formula & space group & case & functional & remark & result \\
\hline
Ca₂Pt₂In & Immm & - & ML-DFT-r2SCAN & - & K0 81 GPa \\
CrUN2 & Pnma & (211) surface & ML-DFT-r2SCAN & - & surface energy per unit area 1.78 J m-2 \\
P63/mmc Na3P(0001) on I-42d CuInS2(101) & - & - & ML-r²SCAN+rVV10 with HSE06 band edges & - & barrier height for holes going from Na₃P to CuInS₂ 0.51 eV \\
amorphous Al₂O₃-ZrO₂-TiO₂-SiO₂ (molar ratio 18.3:36.7:23.7:21.3) & - & - & ML-r²SCAN with HSE06's shift & a learned potential made the glass; this method failed a lab check & predicted Tauc bandgap Eg 4.47 eV \\
CoSi₂(111)–monolayer α-In₂Se₃ (tetrahedral In down) interface & - & - & ML-r²SCAN+rVV10 & - & Wad (unrelaxed) 0.31 J m-2 \\
Sr₃MgAu₄ & P4/mmm & - & ML-DFT-r2SCAN & - & ωp 5.29 eV \\
SrNiAl & P4/nmm & - & ML-DFT-r2SCAN & - & ωp 4.30 eV \\
interface between MgV and a-HfSiO₄ & - & - & ML-DFT-r2SCAN & a learned potential made the glass & W_sep (unrelaxed) 1.34 J m-2 \\
PtAg & P2₁ & - & ML-DFT-r2SCAN & - & ωp 5.20 eV \\
CuZn(110) deposited on ScN(001) & - & - & ML-r²SCAN+rVV10 with HSE06 band edges & - & n-type Schottky barrier -0.10 eV \\
c-boron nitride & - & Hᵢ & an ML model of the study of a defect (r²SCAN, against HSE06's band edges) & further charges may be stable & defect formation energy for a midgap Fermi level, minimized over the allowed atomic chemical potentials 5.10 eV \\
K₄SnO & F-43m & - & ML-r²SCAN+U & - & modulus of rigidity (G) 5.7 GPa \\
Ca₂RuPtN & P4/mmm & pair of Pt_Ru and Ru_Pt antisite defects, charge: 0 & ML-DFT-r2SCAN & - & formation energy of a close antisite pair 1.86 eV \\
HfC/InP(001) interface & - & - & ML-DFT-r2SCAN & - & interfacial energy σ 0.62 J m-2 \\
NpGa₃ & Pm-3m & - & ML-DFT-r2SCAN & - & ωp 4.43 eV \\
amorphous Si₀.₇₄Ti₀.₂₆O₁.₁₇N₀.₅₅ & - & - & ML-r²SCAN+rVV10 & a learned potential made the glass & material density 2.89 g/cm3 \\
Li4NpO5 & I4/m & - & ML-DFT-r2SCAN & - & predicted band gap Eg 2.01 eV \\
I4/mmm In(101) on Cmce Ba5Sb4(201) & - & - & ML-r²SCAN+rVV10 with HSE06 band edges & this method failed a lab check & n-type Schottky barrier 0.25 eV \\
Fe₃SeF₁₃ & P2₁ & - & ML-DFT-HSE06 & - & high-frequency dielectric constant ε∞ 2.54 \\
interface of KₓAg₁₋ₓNbO₃ (x = 0.5) with PbSnₓTi₁₋ₓO₃ (x = 0.5) grown on K₀.₅Ag₀.₅TaO₃(001) & - & - & an ML model of a dielectric-dependent hybrid with spin–orbit coupling & this method failed a lab check & barrier height for electrons going from K₀.₅Ag₀.₅NbO₃ to PbSn₀.₅Ti₀.₅O₃ 0.98 eV \\
Zn in the Ag matrix (T = 600 K) & - & - & ML-DFT-r2SCAN & - & ΔG_seg at grain boundaries -0.14 eV \\
Li₅Ca₁₀Al₅As₁₀Se₂S₃ & P2/m & - & ML-DFT-r2SCAN & - & clamped-ion permittivity ε∞ computed with the r2SCAN functional 6.98 \\
interface of InₓAl₁₋ₓP (x = 0.875) with In₀.₆₂₅Ga₀.₃₇₅As₀.₁₈₇₅Sb₀.₈₁₂₅ grown on In₀.₃₁₂₅Al₀.₆₈₇₅Sb(001) & - & - & ML-HSE06 with spin–orbit coupling & this method failed a lab check & barrier height for electrons going from In₀.₈₇₅Al₀.₁₂₅P to In₀.₆₂₅Ga₀.₃₇₅As₀.₁₈₇₅Sb₀.₈₁₂₅ 0.00 eV \\
Cd(0001) deposited on MgGa₂O₄(001) & - & - & ML-r²SCAN+rVV10 with HSE06 band edges & - & n-type Schottky barrier 1.22 eV \\